Approximate values from a learned model for materials that may not exist (not calculations).

Within ML-r²SCAN, the (120) surface of Zn5ZrO4(BO3)2 [Pmc21] is found to have an E_vac − E_VBM of 5.89 eV. Within ML-r2SCAN+rVV10 with HSE06 band edges, the NaCl (110) (Fm-3m)/GaN (0001) (P63/mmc) heterojunction is found to have a valence band offset Ev(film) − Ev(substrate) of -2.35 eV. The (010) surface of Rb2Sr2NpSiS7 [Amm2] was studied in ML-r2SCAN+rVV10, where its E_vac − E_VBM equals 3.48 eV. Within ML-HSE06, BaCuS3 [Pmm2] is found to have a predicted bandgap of 0.00 eV. Within ML-r2SCAN+rVV10 with HSE06 band edges, Tl(0001) on HfSiO4(100) (zircon structure) is found to have a Schottky barrier Φn of 2.10 eV. amorphous C96H4 at 2.791 g/cm³ was studied in ML-r2SCAN+rVV10 (remark: a learned potential made the glass), where its energy of formation ΔEf equals 0.57 eV/atom. Within ML-r²SCAN, the (11-24) surface of YPdPt2Ga2 [P-3m1] is found to have a specific surface energy of 1.34 J/m². monolayer Bi2Se3 on PtTe was studied in ML-r2SCAN+rVV10 with HSE06 band edges (remark: this method failed a lab check), where its Schottky barrier Φn equals -0.49 eV. Within ML-r²SCAN, TaWCo6 [P-6m2] is found to have a Drude plasma frequency of 2.68 eV. Within ML-r2SCAN+rVV10, the (001) surface of BaPtCuBi2 [P21/m] is found to have an E_vac − EF of 3.59 eV. amorphous P9Se82Te9 was studied in ML-r²SCAN (remark: a learned potential made the glass), where its ε(0) equals 11.4. single-layer WSSe (S side down) supported on VTe2 was studied in ML-r2SCAN+rVV10 with HSE06 band edges (remark: this method failed a lab check), where its Schottky barrier Φn equals 0.84 eV. GaPO4 (01−12) with a Pd (111) overlayer was studied in ML-r2SCAN+rVV10 with HSE06 band edges, where its Schottky barrier Φn equals 2.86 eV. Within ML-HSE06 on a learned potential's paths, migration of the fluorine vacancy in Hg3La(SiN2)2F5 [Cm] (ion charge: -1, path: the easiest) is found to have a migration energy ΔEm of 0.60 eV. Within ML-r²SCAN, the (010) surface of MgCdV4O12 [Cmmm] is found to have an Ead of S using r²SCAN of 1.13 eV. Within ML-r2SCAN+rVV10 with HSE06 band edges, SmSF (001) (P4/nmm) contacted by Cd (10-10) (P63/mmc) (remark: this method failed a lab check; 4f levels left out) is found to have a Schottky barrier Φn of -0.24 eV. Ca5(AsO4)3Cl [P-1] was studied in ML-r²SCAN, where its electron band mass equals 0.51 m_e. ZnS0.125Te0.875/Hg0.375Cd0.625Se on ZnTe(110) was studied in ML-HSE06+SOC (remark: this method failed a lab check), where its conduction band offset Ec(second layer) − Ec(first layer) equals -1.45 eV. TlRhBiS3 [P21/m] was studied in ML-r2SCAN+rVV10, where its predicted bandgap equals 0.00 eV. The Co–Be antisite pair in CoBeO2 [R-3m] (charge: 0) was studied in ML-r2SCAN+U, where its antisite pair formation energy (nearby sites) equals 0.77 eV. Within ML-HSE06, Ca2CuO2ICl [I4mm] is found to have a predicted bandgap of 2.12 eV. F on S's site in CaS [Fm-3m] was studied in ML-r2SCAN with HSE06 band edges (remark: further charges may be stable), where its (0/+1) level relative to the valence band maximum equals 3.37 eV. The (10-13) surface of Ta8Fe3Co9Si4 [P-3] was studied in ML-r²SCAN, where its E_vac − EF equals 4.36 eV. Within ML-r2SCAN with HSE06 band edges, Al on C's site in LiCa2C3H [P4/mbm] (remark: further charges may be stable) is found to have a (−1/0) level relative to the valence band maximum of 0.62 eV.